Estimates for ideal, clean interfaces

compound; theory; work of separation [J/m2]
Zn2SnO4(100) (Imma) [spinel (110)]/ScNiSb(110) (F-43m) stack; surrogate r2SCAN+rVV10; 2.4